ML estimates for materials that may not exist (not calculations):

amorphous Sc38Ge34Y28 oxide was studied in ML-DFT-r2SCAN (remark: a learned potential made the glass), where its formation energy per atom (ΔEf) equals -3.09 eV/atom.
Within ML-r2SCAN with hybrid band edges, amorphous Sc0.6Ti0.4O1.46P0.16 on SiGe (remark: a learned potential made the glass; this method failed a lab check) is found to have an electron tunneling barrier of 1.36 eV.
Within ML-r2SCAN and r2SCAN+rVV10, BaGa2SiTe6 (space group P4/nbm, #125) is found to have an electronic contribution to the dielectric constant of 8.01.
the Ba0.5Sr0.5Hf0.5Ti0.5O3–PbHf0.5Ge0.5O3 heterointerface, pseudomorphic on BiSc0.75Lu0.25O3(001) was studied in an ML model of a dielectric-dependent hybrid + spin-orbit coupling (remark: this method failed a lab check), where its valence band discontinuity ΔEv (positive if higher in Ba0.5Sr0.5Hf0.5Ti0.5O3) equals -0.90 eV.
Within ML-DFT-r2SCAN, the neutral sulfur vacancy in Mg16S15Sb (space group Fmm2, #42) (S-rich chemical potentials) is found to have an E_f of 3.95 eV.
Within ML-DFT-HSE06, HO5TiV (space group P-1, #2) is found to have an electronic contribution to the dielectric constant of 4.39.
Within ML-DFT-r2SCAN, a dilute Mg impurity in Zr (space group P63/mmc, #194) is found to have a ΔH_sol (elemental solute reference) of 0.23 eV.
Within ML-DFT-r2SCAN, GaSr2Zn7 (space group Pm, #6) is found to have a formation energy of -0.26 eV/atom.
CO8Sn2UZn (space group P212121, #19) was studied in ML-DFT-r2SCAN, where its G equals 29.2 GPa.
Within ML-DFT-r2SCAN, Sr7Y2Mg7ScIn10 (space group P-31m) is found to have a room-temperature resistivity of 61 μΩ cm.
Cs2Cu4Ir2P5 (space group I4/mmm, #139) was studied in ML-r2SCAN+D4, where its estimated energy band gap equals 0.00 eV.
Within ML-DFT-r2SCAN, Mn2O12V4Zn3 (space group C2221, #20) (remark: without LO-TO splitting) is found to have a highest optical phonon frequency at Γ of 707 1/cm.
The neutral germanium vacancy in FeGe2Mg3O8 (space group Pmc21, #26) (Ge-rich chemical potentials) was studied in ML-DFT-r2SCAN, where its E_f equals 3.62 eV.
The (110) surface of PtGaCrO6 (space group P42nm) was studied in an ML model of the study of adsorption in HSE06+D4 (starting from r2SCAN's structures), where its ΔE_ads of H (HSE06-D4) equals -2.54 eV.
the In0.25Ga0.75As0.5625P0.4375–Cd0.0625Mg0.9375S0.5625Se0.4375 heterointerface, pseudomorphic on InP(001) was studied in ML-HSE06 + spin-orbit coupling (remark: this method failed a lab check), where its valence band discontinuity ΔEv (positive if higher in In0.25Ga0.75As0.5625P0.4375) equals 1.87 eV.
AuRe3Se4 (space group P-1) was studied in ML-DFT-HSE06, where its estimated energy band gap equals 1.19 eV.
Within ML-r2SCAN+rVV10 with HSE06 band edges, 1L-WSe2 contacted by CoSi2(110) (remark: this method failed a lab check) is found to have an n-type barrier height of 0.86 eV.
Sc3Rh2Pd (space group P4/mmm) was studied in ML-DFT-r2SCAN, where its bulk modulus equals 139 GPa.
Within ML-DFT-r2SCAN, W–B metallic glass (77 at.% W and 23 at.% B) (remark: a learned potential made the glass; the modulus is about 15% above a fully relaxed glass's) is found to have a Young's modulus (Y) of 265 GPa.
a-SiLaOx (Si:La = 50:50) was studied in ML-DFT-r2SCAN (remark: a learned potential made the glass), where its estimated electronic band gap taking tail states into account equals 4.53 eV.
the In0.1875Al0.8125P0.8125Sb0.1875–Si0.8125Ge0.0625Sn0.125 heterointerface, pseudomorphic on Si0.25Ge0.75(001) was studied in ML-HSE06 + spin-orbit coupling (remark: this method failed a lab check), where its valence band discontinuity ΔEv (positive if higher in In0.1875Al0.8125P0.8125Sb0.1875) equals -0.45 eV.
Cu2FeIr4Ni3Ti5 (space group P4/mmm, #123) was studied in ML-DFT-r2SCAN, where its G equals 92 GPa.
S on Si's site in CaSmSi2S7 (space group C2/m) was studied in ML-DFT-HSE06 (remark: further charges may be stable; 4f levels left out), where its acceptor ionization energy (0/-) equals 1.66 eV.
La4RuZn (space group F-43m) was studied in ML-DFT-r2SCAN, where its G equals 15.0 GPa.